Task: estimate the ML-r2SCAN result for an AlIn electrode on amorphous HfO2 (remark: a learned potential made the glass).
Answer: rigid work of separation 1.37 J m-2

Q: What does ML-r2SCAN give for a Ti3Cu electrode on amorphous HfO2, interfacial oxygen 7 nm⁻² (remark: a learned potential made the glass)?
A: The rigid work of separation is 3.62 J m-2.

Q: What does ML-r2SCAN give for a BeRu electrode on amorphous Al2O3 (remark: a learned potential made the glass)?
A: The rigid work of separation is 2.46 J m-2.

Task: estimate the ML-r2SCAN result for a TiZr electrode on amorphous ZrO2 (remark: a learned potential made the glass).
Answer: rigid work of separation 4.54 J m-2

Q: What does ML-r2SCAN give for a largely disordered La3Ru electrode on amorphous ZrO2, interfacial oxygen 7 nm⁻² (remark: a learned potential made the glass)?
A: The rigid work of separation is 4.02 J m-2.

Q: What does ML-r2SCAN give for an AlMo electrode on amorphous ZrO2 (remark: a learned potential made the glass)?
A: The rigid work of separation is 2.27 J m-2.

Q: What does ML-r2SCAN give for an Ir3Ag electrode on amorphous Al2O3, interfacial oxygen 7 nm⁻² (remark: a learned potential made the glass)?
A: The rigid work of separation is 1.84 J m-2.

Task: estimate the ML-r2SCAN result for Co3Zn on amorphous HfO2 with 4.5 O/nm² between them (remark: a learned potential made the glass).
Answer: rigid work of separation 2.68 J m-2